Task: estimate the ML-r2SCAN+rVV10 result for Se6H12N4Sr6 (P21/c).
Answer: estimated bandgap 3.26 eV

Task: estimate the ML-r2SCAN+rVV10 result for ZnAlPS (R3m).
Answer: estimated bandgap 2.46 eV